Surrogate-model predictions

Calculations on I4/mmm SrGa4(112) on F-43m GaSb(110) with surrogate r²SCAN+rVV10 (remark: this method failed a lab check: work of separation) yield a work of separation per unit area of 1.02 J/m2.
Calculations on P63/mmc PtSb(10-10) on Im-3m Cr(111) with surrogate r²SCAN+rVV10 yield a work of separation per unit area of 2.99 J/m2.
With surrogate r²SCAN+rVV10, we obtain for an orthorhombic NiSi(111)/tetragonal Hf3Ge2(110) stack a work of separation per unit area of 4.02 J/m2.
Calculations on an orthorhombic LaRh(010)/rhombohedral Ba2NF(0001) stack with surrogate r²SCAN+rVV10 (remark: this method failed a lab check: work of separation) yield a work of separation per unit area of 0.8 J/m2.
Calculations on a B2 TbMg(111)/InSe(0001) (P-6m2) stack with surrogate r²SCAN+rVV10 (remark: this method failed a lab check: work of separation) yield a work of separation per unit area of 2.05 J/m2.
With surrogate r²SCAN+rVV10, we obtain for Pm-3m MgAu(110) on Pnma Nb2C(100) a work of separation per unit area of 2.44 J/m2.
With surrogate r²SCAN+rVV10, we obtain for a Cu(001)/ZrSi(210) (FeB type) stack (remark: this method has passed no lab check, and failed one on pairs that react) an interface separation energy of 3.04 J/m2.
Calculations on a perovskite Ti3AlC(100)/hexagonal VB2(10-12) stack with surrogate r²SCAN+rVV10 yield a work of separation per unit area of 4.81 J/m2.
Calculations on Cmcm VB(111) on R-3m RbHoS2(0001) with surrogate r²SCAN+rVV10 (remark: this method failed a lab check: work of separation) yield a work of separation per unit area of 0.36 J/m2.
Calculations on R-3m Y2C(0001) on I41/amd TbVO4(100) with surrogate r²SCAN+rVV10 (remark: this method failed a lab check: work of separation) yield a work of separation per unit area of 2.55 J/m2.
With surrogate r²SCAN+rVV10, we obtain for a bcc Mo(100)/β-W(100) stack a work of separation per unit area of 5.9 J/m2.
With surrogate r²SCAN+rVV10, we obtain for a tetragonal BaNb4O6(100)/fcc Cu(100) stack a work of separation per unit area of 2.29 J/m2.
With surrogate r²SCAN+rVV10, we obtain for an orthorhombic PtGe2(101)/monoclinic ZrSe3(001) stack (remark: this method failed a lab check: work of separation) a work of separation per unit area of 0.59 J/m2.
With surrogate r²SCAN+rVV10, we obtain for an orthorhombic Bi2GeO5(110)/hexagonal GaN(10-10) stack a work of separation per unit area of 1.84 J/m2.
Calculations on a cubic SrTiO3(100)/monoclinic Y2MoO6(100) stack with surrogate r²SCAN+rVV10 yield a work of separation per unit area of 1.49 J/m2.
Calculations on P3112 V6C5(0001) on F-43m ZnTe(111)A with surrogate r²SCAN+rVV10 (remark: this method failed a lab check: work of separation) yield a work of separation per unit area of 1.49 J/m2.
Calculations on a PuBr3-type DyCl3(001)/cubic InAs(110) stack with surrogate r²SCAN+rVV10 yield a work of separation per unit area of 0.25 J/m2.
Calculations on a rock-salt LiI(110)/tetragonal SnF4(001) stack with surrogate r²SCAN+rVV10 yield a work of separation per unit area of 0.29 J/m2.
With surrogate r²SCAN+rVV10, we obtain for a rhombohedral CuInO2(11-20)/orthorhombic Li2PdO2(001) stack a work of separation per unit area of 0.99 J/m2.
Calculations on an orthorhombic Ta3S2(010)/orthorhombic La3TaO7(001) stack with surrogate r²SCAN+rVV10 (remark: this method failed a lab check: work of separation) yield a work of separation per unit area of 0.69 J/m2.
Calculations on an Ir(111)/Ti-terminated CaTiO3(010) (orthorhombic perovskite type) stack with surrogate r²SCAN+rVV10 (remark: this method failed a lab check: a work of adhesion's change between two substrates) yield an interface separation energy of 1.49 J/m2.
Calculations on a hexagonal Ru(10-10)/orthorhombic CsO(011) stack with surrogate r²SCAN+rVV10 (remark: this method failed a lab check: work of separation) yield a work of separation per unit area of 0.75 J/m2.
Calculations on a cubic Ir(111)/cubic TaIr3(110) stack with surrogate r²SCAN+rVV10 yield a work of separation per unit area of 5.09 J/m2.
With surrogate r²SCAN+rVV10, we obtain for Pmmn TaNi3(010) on R-3m RbErS2(10-14) (remark: this method failed a lab check: work of separation) a work of separation per unit area of 1.86 J/m2.
With surrogate r²SCAN+rVV10, we obtain for a rhombohedral PdCoO2(01-12)/tetragonal ZnGeAs2(101) stack (remark: this method failed a lab check: work of separation) a work of separation per unit area of 0.79 J/m2.
Calculations on P-6m2 ZrTe(10-10) on Immm V3B4(112) with surrogate r²SCAN+rVV10 yield a work of separation per unit area of 1.09 J/m2.
Calculations on F-43m AlAs(110) on P213 OsSi(110) with surrogate r²SCAN+rVV10 yield a work of separation per unit area of 2.01 J/m2.
Calculations on a cubic Pd3Sn(110)/hexagonal TiB2(10-12) stack with surrogate r²SCAN+rVV10 yield a work of separation per unit area of 3.89 J/m2.
With surrogate r²SCAN+rVV10, we obtain for a tetragonal MnIr(101)/tetragonal SnO(001) stack (remark: this method failed a lab check: work of separation) a work of separation per unit area of 1.33 J/m2.
Calculations on a perovskite YScO3(001)/zircon-type HfSiO4(101) stack with surrogate r²SCAN+rVV10 yield a work of separation per unit area of 1.87 J/m2.
With surrogate r²SCAN+rVV10, we obtain for Fm-3m HgF2(100) on F-43m ScPdSb(100) a work of separation per unit area of 2.68 J/m2.
With surrogate r²SCAN+rVV10, we obtain for a hexagonal Tm(10-10)/Td-WTe2(001) stack a work of separation per unit area of 1.68 J/m2.